Output of a DFT surrogate for known or invented materials (not first-principles results)

Formula & Symmetry & Method & Dielectric loss factor ε″ at 633 nm wavelength \\
\hline
tetragonal FePd$_5$In$_2$ & I4/mmm & ML-r²SCAN & 23.9 \\
La10Sc2Ti6Zn3Fe20Sn9 & P-4m2 & ML-r²SCAN & 20.2 \\
SrGaIn3 & I4mm & ML-r²SCAN & 30.8 \\
Ag2Cu2ZrSe4 & C2/m & ML-r²SCAN & 10.3 \\
tetragonal SrZnSbAl$_2$ & I4mm & ML-r²SCAN & 21.4 \\
cubic LuFeCo$_4$ & F$\bar{4}$3m & ML-r²SCAN & 24.3 \\
Ca8HfZr2Ga6Ge3 & R3m & ML-r²SCAN & 19.4 \\
tetragonal CaSc$_2$Pt$_2$ & I4/mmm & ML-r²SCAN & 13.2 \\
orthorhombic Cu$_5$AuAl$_2$ & Pbam & ML-r²SCAN & 6.0 \\
Zr20Ag4Au6N5 & Fd-3m & ML-r²SCAN & 19.7 \\
La4Mg2Zn6Cu3Ag9 & P63/mmc & ML-r²SCAN & 12.6 \\
SrPd2Mn & P4/mmm & ML-r²SCAN & 14.7 \\
orthorhombic TaOMo$_2$B$_4$ & Amm2 & ML-r²SCAN & 20.3 \\
orthorhombic AuRh$_2$Ru & Amm2 & ML-r²SCAN & 35.0 \\
orthorhombic Y$_{14}$Hf$_{21}$Ti$_2$Ge$_{29}$ & Pnma & ML-r²SCAN & 17.5 \\
cubic LaMgAlIn & F$\bar{4}$3m & ML-r²SCAN & 31.0 \\